ML-hybrid DFT (HSE06) predicts that HfH2Po in R3m has an estimated band gap of 0.39 eV.

ML-DFT (r2SCAN) gives the interface between AuIn2 and InGaAs2(110) an interface energy of 0.70 J/m².

ML-r2SCAN+U+rVV10 gives the (010) surface plane of lithium cobalt silicate in Pmn21, orthorhombic a surface energy of 0.67 J/m2.

ML-r2SCAN+rVV10 with HSE06 band edges gives Zr2Ni(110) on a CuInO2(01-12) substrate (remark: this method failed a lab check) an electron barrier of 0.12 eV.

ML-DFT (r2SCAN) predicts that titanium francium oxide (Ti3FrO) in Cmcm, orthorhombic has a phonon-limited resistivity at 300 K of 73 μΩ cm.

ML-HSE06 with spin-orbit coupling where it matters, averaged at 300 K gives Sr2ZrSiO6 in Fm-3m, cubic a mean hole mass in HSE06 of 1.68 mₑ.

ML-DFT (r2SCAN) predicts that the interface between PdTe2 and BAs(110) has an interface energy of 1.11 J/m².

ML-hybrid DFT (HSE06) predicts that sodium indium ruthenium oxide (Na3In3RuO8) in R-3m, rhombohedral has an estimated band gap of 2.03 eV.

ML-r2SCAN+rVV10 predicts that Rb2Zn3Te4 in Ibam has a shear modulus of 12.7 GPa.

ML-r2SCAN+rVV10 predicts that Pt(001) on a lithium metasilicate-type Li2SiO3(100) substrate (remark: this method failed a lab check) has a work of separation of 0.71 J/m².

ML-hybrid DFT (HSE06) predicts that SrYMgRuO6 in Pc, monoclinic has an electronic permittivity of 4.80.

ML-r2SCAN+U predicts that Cs3FeI4F in Cm, monoclinic has a mean electron effective mass of 19.9 m_e.

ML-DFT (r2SCAN) gives amorphous SiO2/HfO2 with a mixed-oxide dipole layer (75% Pr, 25% Al) (remark: a learned potential made the glass; this method failed a lab check; the HfO2 is largely crystalline) a threshold shift of -0.479 V.

ML-DFT (r2SCAN) predicts that Sb in contact with a-ZrO2, interfacial oxygen 7 nm⁻² (remark: a learned potential made the glass; this method failed a lab check) has an effective work function of 4.95 eV.

ML-DFT (r2SCAN) gives LaMg2B2S in I4/mmm, tetragonal (remark: without LO-TO splitting) a highest zone-center phonon frequency of 860 cm-1.

ML-DFT (r2SCAN) predicts that Ni and Mg on each other's sites in MgNi2 in Fd-3m (charge: 0) has an energy to exchange two nearby atoms of 1.44 eV.

ML-r2SCAN+rVV10 predicts that calcium aluminum titanium oxide glass (Al/(Ca+Al+Ti) = 0.3, Ti/(Ca+Al+Ti) = 0.18) (remark: a learned potential made the glass) has a Young's modulus of 87 GPa.

ML-DFT (r2SCAN) gives the (101) surface plane of Na2HgSiS4 in I-42m, tetragonal an ionization energy of 5.02 eV.

ML-r2SCAN with HSE06 band edges predicts that iron on the tin site in Ta-Ru-Pt-Sn compound Ta2RuPtSn2 in I-42d, tetragonal (optimal growth conditions for forming the defect) (remark: further charges may be stable) has a formation energy with Fermi level in mid gap of 3.24 eV.

ML-r2SCAN+rVV10 with HSE06 band edges predicts that HfS2(0001)/Cu2O(110) has a valence offset (film less substrate) of -0.84 eV.

ML-hybrid DFT (HSE06) predicts that LiSi6N4 in P1 has an electronic permittivity of 6.59.

ML-r2SCAN+rVV10 predicts that monolayer BiOCl on Rh(100) has a unrelaxed work of separation of 0.77 J/m².

an ML model of a dielectric-dependent hybrid+SOC predicts that the β-Al0.5In0.25Ga1.25O3–β-Al0.5In0.5GaO3 heterointerface on a (−201) β-Ga2O3 substrate (remark: this method failed a lab check) has a hole barrier from the first layer into the second of -0.26 eV.

an ML model of a learned potential predicts that silicon lanthanum tantalum oxide glass (La/(Si+La+Ta) = 0.22, Ta/(Si+La+Ta) = 0.04) has a density of 3.34 g/cm³.